B-terminated TiB2(0001) (aluminium diboride structure)–Zr(0001) interface by ML-r2SCAN+rVV10 (remark: this method failed a lab check) -> work of interfacial separation per unit area 6.3 J/m²
NiAl(110) on Ti2N(110) (anti-rutile structure) by ML-r2SCAN+rVV10 (remark: this method failed a lab check) -> work of interfacial separation per unit area 3.0 J/m²
Rh(111) on Mo2C(101) (ζ-Fe2N structure) by ML-r2SCAN+rVV10 (remark: this method failed a lab check) -> work of interfacial separation per unit area 4.5 J/m²
NiSi2(111) (fluorite structure)–Sr(111) interface by ML-r2SCAN+rVV10 (remark: this method failed a lab check) -> work of interfacial separation per unit area 2.1 J/m²